Pb(110)/GaS monolayer contact | ML-r²SCAN+rVV10 with HSE06 band edges (remark: this method failed a lab check) | electron barrier 0.42 eV
monolayer GaS on Mo(111) | ML-r²SCAN+rVV10 with HSE06 band edges (remark: this method failed a lab check) | electron barrier 1.00 eV
Ta(111)/GaTe monolayer contact | ML-r²SCAN+rVV10 with HSE06 band edges (remark: this method failed a lab check) | electron barrier 1.22 eV
Mo(100)/Bi₂Se₃ monolayer contact | ML-r²SCAN+rVV10 with HSE06 band edges (remark: this method failed a lab check) | electron barrier -0.49 eV
VTe₂/GaS monolayer contact | ML-r²SCAN+rVV10 with HSE06 band edges (remark: this method failed a lab check) | electron barrier 1.23 eV
monolayer MoSe2 on Pd(110) | ML-r²SCAN+rVV10 with HSE06 band edges (remark: this method failed a lab check) | electron barrier 0.97 eV
CoSi₂(111)/GaTe monolayer contact | ML-r²SCAN+rVV10 with HSE06 band edges (remark: this method failed a lab check) | electron barrier 1.27 eV
monolayer PbI2 on TiC(100) | ML-r²SCAN+rVV10 with HSE06 band edges (remark: this method failed a lab check) | electron barrier 0.29 eV
TaC(100)/WSi₂N₄ monolayer contact | ML-r²SCAN+rVV10 with HSE06 band edges (remark: this method failed a lab check) | electron barrier 0.39 eV
ZrSiS/MoSe₂ monolayer contact | ML-r²SCAN+rVV10 with HSE06 band edges (remark: this method failed a lab check) | electron barrier 1.06 eV
Cd(101̄0)/SnSe₂ monolayer contact | ML-r²SCAN+rVV10 with HSE06 band edges (remark: this method failed a lab check) | electron barrier 0.03 eV
monolayer GeS on RhTe2 | ML-r²SCAN+rVV10 with HSE06 band edges (remark: this method failed a lab check) | electron barrier 1.71 eV
Ti₃C₂Cl₂/InSe monolayer contact | ML-r²SCAN+rVV10 with HSE06 band edges (remark: this method failed a lab check) | electron barrier 0.56 eV
Ru(101̄1)/SnS₂ monolayer contact | ML-r²SCAN+rVV10 with HSE06 band edges (remark: this method failed a lab check) | electron barrier 0.84 eV
Ti₂CCl₂/α-In₂Se₃ monolayer (octahedral In down) contact | ML-r²SCAN+rVV10 with HSE06 band edges (remark: this method failed a lab check) | electron barrier -0.15 eV
monolayer α-In2Se3 (tetrahedral In down) on NiAl(110) | ML-r²SCAN+rVV10 with HSE06 band edges (remark: this method failed a lab check) | electron barrier 0.56 eV
Sn(101)/Bi₂Se₃ monolayer contact | ML-r²SCAN+rVV10 with HSE06 band edges (remark: this method failed a lab check) | electron barrier -0.78 eV
Cu₃Au(111)/WSSe monolayer (Se side down) contact | ML-r²SCAN+rVV10 with HSE06 band edges (remark: this method failed a lab check) | electron barrier 0.91 eV
TiN(100)/MoS₂ monolayer contact | ML-r²SCAN+rVV10 with HSE06 band edges (remark: this method failed a lab check) | electron barrier 0.13 eV
NiSi₂(111)/arsenene monolayer contact | ML-r²SCAN+rVV10 with HSE06 band edges (remark: this method failed a lab check) | electron barrier 0.75 eV
HfN(100)/phosphorene monolayer contact | ML-r²SCAN+rVV10 with HSE06 band edges (remark: this method failed a lab check) | electron barrier 0.20 eV
monolayer antimonene on V(110) | ML-r²SCAN+rVV10 with HSE06 band edges (remark: this method failed a lab check) | electron barrier 0.79 eV
Ru(0001)/ZrNCl monolayer contact | ML-r²SCAN+rVV10 with HSE06 band edges (remark: this method failed a lab check) | electron barrier 0.10 eV
monolayer WSe2 on Ti2CCl2 | ML-r²SCAN+rVV10 with HSE06 band edges (remark: this method failed a lab check) | electron barrier 1.25 eV